Estimates, from a fitted model

Columns: ML-estimated thermionic work function [eV]; ML-estimated enthalpy of formation ΔH_f [eV/at.]
Pb2SI2: 4.70 -0.55
Na2TeH6: 4.36 -0.18
PdTi6: 4.13 -0.19
CuC0.864Si0.096: 4.77 0.46
La0.93Ca0.07B6: 2.77 -0.54
TlBi0.57Sb0.43Te2: 4.75 -0.25
Sn13C2: 4.33 0.19
SrCo4: 3.04 0.07
BeAl2GeSe6: 5.31 -0.82
NiPt3: 5.39 -0.05
MnI: 4.12 -0.51
K2SI6: 4.94 -0.64
SrIn4: 3.60 -0.35
Ca4P2Se: 3.22 -1.56
CaB4: 3.02 -0.44
CsScNb2O7: 3.88 -3.03